Estimates for ideal, clean interfaces

When tetragonal BaNb4O6 (100)/SiO2 (100) (P4_12_12) is calculated with surrogate r²SCAN+rVV10 (remark: this method failed a lab check: work of separation), the work of separation is 2.72 J/m².
We ran surrogate r²SCAN+rVV10 on cubic BaSnO3 (100)/kesterite-type Cu2ZnGeTe4 (001) and found that its work of separation is 1.61 J/m².
When cubic SrO (100)/tetragonal BiOI (001) is calculated with surrogate r²SCAN+rVV10, the work of separation is 0.32 J/m².
When Pm-3m RuAl(110) on P4/nmm BaHI(001) is calculated with surrogate r²SCAN+rVV10 (remark: this method failed a lab check: work of separation), the work of separation is 0.6 J/m².
When Fm-3m Ir(110) on R-3m NaInS2(10-11) is calculated with surrogate r²SCAN+rVV10 (remark: this method failed a lab check: work of separation), the work of separation is 1.78 J/m².
We ran surrogate r²SCAN+rVV10 on hexagonal PdTe (10-10)/cubic SrCl2 (110) (remark: this method failed a lab check: work of separation) and found that its work of separation is 0.29 J/m².
When orthorhombic ZrSi (001)/β-Co (111) is calculated with surrogate r²SCAN+rVV10, the work of separation is 3.55 J/m².
When β-Co (110)/tetragonal Ta2Se (001) is calculated with surrogate r²SCAN+rVV10, the work of separation is 1.29 J/m².
When pyrite CuS2 (100)/tetragonal SrNb4O6 (001) is calculated with surrogate r²SCAN+rVV10, the work of separation is 1.63 J/m².
We ran surrogate r²SCAN+rVV10 on body-centered cubic V (110)/cubic CsBr (110) (remark: this method failed a lab check: work of separation) and found that its work of separation is 0.55 J/m².
We ran surrogate r²SCAN+rVV10 on hexagonal Ru (0001)/hexagonal NbSe2 (0001) and found that its work of separation is 1.9 J/m².
We ran surrogate r²SCAN+rVV10 on tetragonal NbP (101)/hexagonal close-packed Lu (10-10) and found that its work of separation is 4 J/m².